Predictions of a model fitted to DFT for real and hypothetical materials (not first-principles results)

ML-r2SCAN meta-GGA predicts that the (01-1) surface of SrMg3Zn2Br4O4 (P-1, No. 2) (from the bulk band edges) has an ionization potential of 6.48 eV.

ML-HSE06 hybrid DFT predicts that the (001) surface of Ba2CaMoO6 (I4/m, No. 87) (from the bulk band edges) has an ionization potential of 5.52 eV.

ML-r2SCAN+rVV10 gives the (001) surface of BaCr2Se4 (Pmmn) (from the bulk band edges) an ionization potential of 3.80 eV.

ML-HSE06 hybrid DFT gives the (100) surface of Pd2SiO4 (P4_2/mbc, No. 135) (from the bulk band edges) an ionization potential of 7.21 eV.